Estimates for ideal, clean interfaces

At the ML-predicted r2SCAN+rVV10 level, P63/mmc Ru(10-10) on Pm-3m NbIr3(100) shows an ideal work of separation of 6.16 J/m^2. According to ML-predicted r2SCAN+rVV10, a film of cubic SrTiO3(110) on monoclinic Cu2SiSe3(010) has an ideal work of separation of 1.35 J/m^2. At the ML-predicted r2SCAN+rVV10 level, P4/nmm HfSiS(001) on P63mc AlN(11-20) (remark: this method failed a lab check: work of separation) shows an ideal work of separation of 0.37 J/m^2. At the ML-predicted r2SCAN+rVV10 level, Pm-3n Nb3Pt(111) on R-3m MoB2(01-12) shows an ideal work of separation of 4.62 J/m^2.